Predictions of a model fitted to DFT for known or invented materials

ML-r²SCAN+rVV10 predicts that diamond-structured C(111) covered by Pb(001) (remark: this method failed a lab check) has a work of separation of 0.43 J/m².

ML-r²SCAN predicts that HfCu6Ge6 (space group P-62m) has a formation energy of 0.01 eV atom⁻¹.

ML-r²SCAN+rVV10 gives As7Cr4Mg3P2Y3 (space group #156) an estimated band-gap energy of 0.00 eV.

ML-r²SCAN+rVV10 predicts that amorphous Sn66Si24As10 oxide (remark: a learned potential made the glass) has a formation energy per atom of -1.96 eV atom⁻¹.

ML-r²SCAN predicts that an isolated Cu impurity in body-centered cubic platinum has a heat of solution with respect to the pure elemental solute of -0.42 eV.

ML-r²SCAN gives Co2Y3 (space group #166) a free-carrier plasma frequency of 2.02 eV.

ML-r²SCAN predicts that O8Pt3Ru3Sr (space group #63) has a free-carrier plasma frequency of 2.61 eV.

ML-r²SCAN+U gives Na10Mg2Fe3Cl10F10 (space group P1) an average electron effective mass of 25.9 m_0.